{"formula": "PbI2 monolayer supported on TaN(110)", "xc": "ML-r2SCAN+rVV10", "unrelaxed work of separation [J/m²]": 2.37}
{"formula": "monolayer MoSSe (S side down) on As(0001)", "xc": "ML-r2SCAN+rVV10", "unrelaxed work of separation [J/m²]": 0.28}
{"formula": "BiOCl monolayer supported on Mo(110)", "xc": "ML-r2SCAN+rVV10", "unrelaxed work of separation [J/m²]": 0.89}
{"formula": "PtSe2 monolayer supported on As(01-12)", "xc": "ML-r2SCAN+rVV10", "unrelaxed work of separation [J/m²]": 0.37}
{"formula": "monolayer SnO on graphite", "xc": "ML-r2SCAN+rVV10", "unrelaxed work of separation [J/m²]": 0.22}
{"formula": "monolayer MoS2 on Pd(110)", "xc": "ML-r2SCAN+rVV10", "unrelaxed work of separation [J/m²]": 1.66}
{"formula": "MoSi2N4 monolayer supported on As(0001)", "xc": "ML-r2SCAN+rVV10", "unrelaxed work of separation [J/m²]": 0.26}
{"formula": "monolayer Bi2Se3 on Sb(01-12)", "xc": "ML-r2SCAN+rVV10", "unrelaxed work of separation [J/m²]": 0.34}
{"formula": "MoSi2N4 monolayer supported on Ni(110)", "xc": "ML-r2SCAN+rVV10", "unrelaxed work of separation [J/m²]": 0.78}
{"formula": "monolayer GeSe on VSe2", "xc": "ML-r2SCAN+rVV10", "unrelaxed work of separation [J/m²]": 0.37}
{"formula": "GaTe monolayer supported on Ca2N", "xc": "ML-r2SCAN+rVV10", "unrelaxed work of separation [J/m²]": 1.48}
{"formula": "monolayer HfS2 on Ir(100)", "xc": "ML-r2SCAN+rVV10", "unrelaxed work of separation [J/m²]": 2.03}